Surrogate-model predictions

HfO₂(111) (baddeleyite type)/Ir(001) interface by ML-r²SCAN+rVV10 (remark: this method failed a lab check: a work of adhesion's change between two substrates) → work of separation 1.55 J/m²
hexagonal Ni₃N(112̄1)/hexagonal LiPd(101̄1) junction by ML-r²SCAN+rVV10 → work of separation 3.25 J/m²
kagome CoSn(101̄0)/rhombohedral KDyS₂(0001) junction by ML-r²SCAN+rVV10 (remark: this method failed a lab check: work of separation) → work of separation 0.32 J/m²
hexagonal LaCu₂(0001)/TiSi₂(001) [Fddd] junction by ML-r²SCAN+rVV10 → work of separation 3.11 J/m²
perovskite Ti₃AlC(110)/cubic GaSb(100) junction by ML-r²SCAN+rVV10 (remark: this method failed a lab check: work of separation) → work of separation 3.26 J/m²
trigonal Zr₅Te₆(101̄1)/cubic AcH₂(110) junction by ML-r²SCAN+rVV10 → work of separation 1.17 J/m²
tetragonal AgTaF₆(001)/trirutile Bi₂MgO₆(100) junction by ML-r²SCAN+rVV10 → work of separation 0.8 J/m²
Ni(001) on Y2Si2O7(110) (thortveitite structure) by ML-r²SCAN+rVV10 (remark: this method failed a lab check: a work of adhesion's change between two substrates) → work of separation 1.36 J/m²
fcc Rh(110)/orthorhombic Cr₃C₂(100) junction by ML-r²SCAN+rVV10 → work of separation 5.32 J/m²
orthorhombic Nb₂C(100)/rhombohedral RbLuO₂(0001) junction by ML-r²SCAN+rVV10 (remark: this method failed a lab check: work of separation) → work of separation 0.27 J/m²
B-terminated aluminium diboride-type ZrB₂(0001)/Ta(110) interface by ML-r²SCAN+rVV10 (remark: this method has passed no lab check, and failed one on pairs that react) → work of separation 7.47 J/m²
orthorhombic ScGe₂(010)/hexagonal Ta₄AlC₃(0001) junction by ML-r²SCAN+rVV10 → work of separation 4.41 J/m²
bcc Mo(100)/orthorhombic Ba₂PdF₆(100) junction by ML-r²SCAN+rVV10 (remark: this method failed a lab check: work of separation) → work of separation 1.48 J/m²
rhombohedral Fe₂O₃(011̄2)/cubic SrO(100) junction by ML-r²SCAN+rVV10 → work of separation 2.06 J/m²
tetragonal PbClF(001)/cubic MgS(100) junction by ML-r²SCAN+rVV10 → work of separation 0.28 J/m²
Ta-terminated ε-Fe2N-type Ta₂N(0001)/Ir(111) interface by ML-r²SCAN+rVV10 (remark: this method has passed no lab check, and failed one on pairs that react) → work of separation 6.78 J/m²
P63/mmc Dy(0001) on Fd-3m HfMo2(111) by ML-r²SCAN+rVV10 → work of separation 3.79 J/m²
Fd-3m PrMg2(110) on Fm-3m Ir(100) by ML-r²SCAN+rVV10 → work of separation 4.44 J/m²
rock-salt LaBi(100)/rhombohedral MgCN₂(011̄2) junction by ML-r²SCAN+rVV10 (remark: this method failed a lab check: work of separation) → work of separation 0.54 J/m²
rhombohedral Ni₃S₂(101̄1)/bcc Na(110) junction by ML-r²SCAN+rVV10 → work of separation 1.27 J/m²
orthorhombic FeAl₃Si₂(001)/cubic LiZn(100) junction by ML-r²SCAN+rVV10 → work of separation 2.27 J/m²
Imma BaAg2(011) on Pm-3m HfIr3(111) by ML-r²SCAN+rVV10 → work of separation 2.17 J/m²
CsCl-type TbZn(111)/cubic CdS(111)B junction by ML-r²SCAN+rVV10 (remark: this method failed a lab check: work of separation) → work of separation 2.89 J/m²
hexagonal Ti₅Si₃(101̄0)/tetragonal Ba₄As₂O(001) junction by ML-r²SCAN+rVV10 (remark: this method failed a lab check: work of separation) → work of separation 1.47 J/m²
lithium niobate-type LiTaO₃(101̄0)/Li(110) interface by ML-r²SCAN+rVV10 (remark: this method failed a lab check: a work of adhesion's change between two substrates) → work of separation 1.49 J/m²
tetragonal NbP(101)/trigonal SnS₂(0001) junction by ML-r²SCAN+rVV10 (remark: this method failed a lab check: work of separation) → work of separation 2.07 J/m²
fcc Pb(111)/cubic C(111) junction by ML-r²SCAN+rVV10 (remark: this method failed a lab check: work of separation) → work of separation 2.43 J/m²
orthorhombic CaTi₂O₄(001)/tetragonal Sn(110) junction by ML-r²SCAN+rVV10 → work of separation 1.29 J/m²
fcc Ag(100)/cubic ScPt₃(110) junction by ML-r²SCAN+rVV10 → work of separation 3.18 J/m²
Pm-3m K3AuO(100) on I23 Bi12GeO20(100) by ML-r²SCAN+rVV10 → work of separation 0.95 J/m²
rhombohedral Pt₂Te₃(0001)/tetragonal CuAu(001) junction by ML-r²SCAN+rVV10 → work of separation 1.59 J/m²
P4/mmm CuAu(101) on I41/amd HfSiO4(110) by ML-r²SCAN+rVV10 (remark: this method failed a lab check: work of separation) → work of separation 0.91 J/m²